Rough figures, taken from calculations and perturbed at random.

Approximate r²SCAN predicts the segregation energy relative to bulk silicon for interstitial Li at the Si₀.₅Ge₀.₅/Si(111) interface (2D concentration of 1.95×10¹⁴ atoms per cm²) (remark: the alloy is an ordered stand-in) to be about 0.0 eV.
Method: approximate r²SCAN+rVV10 with HSE06 band edges; property: valence band discontinuity ΔEv (positive if higher in Ag₂SeO₄); structure: the orthorhombic Ag₂SeO₄(011)/cubic InP(110) heterojunction; value: about -1.20 eV.
For W on Hf's site next to interstitial H in monoclinic HfO2 (P21/c), the approximate HSE complex binding energy (neutral pair from neutral constituents, positive if bound) is 2.44 eV.
For interstitial O at the GaAs/Ge(001) interface (2D concentration of 1.55×10¹⁴ atoms per cm²) (remark: a nearly equal site gives another shift), the segregation energy relative to bulk germanium at the approximate r²SCAN level of theory is about -0.1 eV.
Applied to Fe-doped Cu at 450 K, approximate r²SCAN gives the grain boundary segregation free energy as about 0.11 eV.
Using approximate r²SCAN+rVV10 with HSE06 band edges, we find that the electron barrier height for the Rh(111)/Sr-ended orthorhombic perovskite-structured SrHfO₃(101) interface is about 3.1 eV.
Applied to Ni3Si on Si(001), with segregated Ge (remark: this method failed its lab check), approximate r²SCAN with HSE06 band edges gives the hole barrier height as 1.1 eV.
In approximate r²SCAN, the ΔEm for 3D migration associated with diffusion of the Al_Si-V_Si complex in silicon (q = -1) (remark: In r2SCAN, at the lowest form, the triplet lies only +0.06 eV from the closed shell before it relaxes, and it has a path only in the smaller cell) is 1.39 eV.
Within approximate r²SCAN, the vacancy formation energy for diffusion of the Mn_Al-V_Al complex in aluminum comes to 0.90 eV.
The table lists the approximate r²SCAN upper limit of the migration energy for three-dimensional diffusion for diffusion of the Ti_Ni-V_Ni complex in nickel monosilicide (No. 62, orthorhombic) (remark: The lowest form has the vacancy as far from the guest as the definition allows, so they may repel, and be kept together only by the definition) as about 2.4 eV.
In the approximate HSE description of Sr substituting for Hf complexed with Cu at an interstitial site in baddeleyite-type hafnia (remark: the host may rearrange around Sr_Hf–Cu_i(-3)), the metastable charge-state transition level (2-/3-) referenced to the VBM is 5.3 eV.
For Al0.9375Ga0.0625Sb/In0.1875Ga0.8125Sb on Al0.9375Ga0.0625Sb(001), the approximate HSE06+SOC valence band discontinuity ΔEv (positive if higher in Al₀.₉₃₇₅Ga₀.₀₆₂₅Sb) is -0.49 eV.
This section concerns a Σ = 9 (221) grain boundary in Rh with solute O in interstitial void 1, whose segregation energy per defect in approximate r²SCAN (VASP, on a learned potential's structure, cutoff ev: 450, mesh ang: 32, semicore: True) is about -1.2 eV.
In the case of the Sn_Si point defect in layer 1 of Si₀.₅Ge₀.₅/a-Ti₀.₆₂(Si,Ge)0.38 interface sample 3 (site 1, coordination environment: 3 Ti, 2 Ge, 1 Si), the bulk-to-site segregation energy from approximate HSE06+SOC is -0.26 eV.
The approximate r²SCAN functional places the complex binding energy ((In_Zn-V_Se)³⁺ from In_Zn⁺ + V_Se²⁺, positive if bound) for In on Zn's site next to a vacancy of Se in zinc-blende ZnSe (F-43m) at -1.29 eV.
For the impurity segregation energy (interface minus bulk Al₀.₂₅Ga₀.₇₅N) for Cd in place of Al or Ga at the interface of Al0.25Ga0.75N on GaN(0001) (2.85×10¹⁴ per cm²), the approximate r²SCAN value is -0.04 eV.
